Approximate values: calculated results with some random noise added.

The complex binding energy (Ti(In)^• + V(In)′′′ ⇌ (Ti(In)–V(In))′′, positive = bound) obtained with approximate hybrid DFT (HSE06) for the complex formed by Ti replacing In and the In vacancy (Ti(In)–V(In)) in cubic indium sesquioxide is about 1.5 eV.
Applied to the ZrS3/In2Se3-oct vdW heterojunction (remark: this method failed a lab check: barrier for holes), approximate r2SCAN+rVV10 with HSE06 band edges gives the valence band offset Ev(bottom layer) − Ev(top layer) as about -0.25 eV.
Within the approximate DFT (r2SCAN) approximation, the conduction band offset Ec(In0.25Ga0.75As) − Ec(GaAs) for the In0.25Ga0.75As/GaAs(001) interface takes the value about -0.34 eV.
The approximate DFT (r2SCAN) result for the strongest segregation energy of Ru alloyed with Si (T = 400 K) is -1.11 eV.
The table lists the approximate PBE0 transition level ε(1+/0) measured from the VBM for the complex formed by Al replacing Si and F replacing O (Al(Si)–F(O)) in alpha-quartz silicon dioxide as about 0.02 eV.
Based on approximate r2SCAN (VASP, relaxed), the energy of segregation from the bulk for a-Ti0.50(Si,Ge)0.50/Si0.5Ge0.5 contact sample 11 with the Al dopant at void site 2 of the film (neighbours: 4 Ge, 1 Si) is estimated at about -0.1 eV.
If you need the transition level ε(0/2-) measured from the VBM for N on O's site next to Si on Y's site in cubic Y2O3 (Ia-3), approximate PBE0 gives about 5.27 eV.
The predicted transition level ε(1+/0) measured from the VBM for Y on Hf's site next to Zr on Hf's site in monoclinic HfO2 (P21/c), using approximate PBE0, is 0.8 eV.
Turning to antimony substituted for nitrogen at the interface of In0.25Ga0.75N grown on GaN(0001) (2.85×10¹⁴ per cm²), the approximate DFT (r2SCAN) dopant energy at the interface relative to that in bulk GaN amounts to -0.63 eV.
Using approximate DFT (r2SCAN), we find that the energy barrier for three-dimensional migration for migration of the Ru(Ti)–V(Ti) pair in rock-salt titanium monocarbide (remark: The search reached its limit of time before it had tried every likely hop, so a lower path is likelier than usual; The C atoms round a vacancy of Ti can bond to each other in many ways, of which a search meets only some) is 5.2 eV.
Going by approximate hybrid DFT (HSE06), the complex binding energy (n-type limit, EF = Ec, positive = bound) for the complex formed by Al replacing Si and a native C interstitial (Al(Si)–C(i)) in 4H-silicon carbide should be about -0.14 eV.
For reference, the approximate hybrid DFT (HSE06) energy barrier for three-dimensional migration for interstitial Ti (Ti(i)) diffusion in zinc-blende ZnS (q = +2, unpaired electrons: 2) is 0.8 eV.
Evaluating the complex binding energy (neutral defects, positive = bound) for the complex formed by Be replacing Ga and C replacing As (Be(Ga)–C(As)) in CuAu-type In0.5Ga0.5As (an ordered alloy) with approximate hybrid DFT (HSE06) gives -0.5 eV.
With the approximate hybrid DFT (HSE06) functional, the complex binding energy (neutral defects, positive = bound) for Ti on Hf's site next to a vacancy of Hf in monoclinic HfO2 (P21/c) (remark: the host may rearrange around Ti_Hf–v_Hf(0); Ti_Hf–v_Hf can rearrange into a lower defect; the host may rearrange around v_Hf(0)) works out to 0.60 eV.
[approximate hybrid DFT (HSE06)] The change in the band offsets of In0.5Al0.5As relative to In0.5Ga0.5As for nitrogen substituted for arsenic at the interface of In0.5Al0.5As grown on In0.5Ga0.5As(001) (1.44×10¹⁴ per cm²) is 0.02 eV.
Next is the complex formed by Sr replacing Hf and Ta replacing Hf (Sr(Hf)–Ta(Hf)) in ordered Hf0.5Zr0.5O2 (Pc, an ordered alloy), where approximate hybrid DFT (HSE06) puts the metastable transition level ε(0/1-) measured down from the CBM at about 4.7 eV.
In this work, the interfacial work of separation for Im-3m Cr(110) on I-42d CdSiAs2(101) (remark: this method failed a lab check: work of separation) at the approximate r2SCAN+rVV10 level is about 2.1 J m⁻².
